Estimated by a model fitted to DFT

Calculations on MgO (100) [Fm$\bar{3}$m] covered by CoPt (100) [P4/mmm] with surrogate r2SCAN+rVV10 (remark: this method failed a lab check: work of separation) yield a work of separation (WoS) of 1.07 J/m².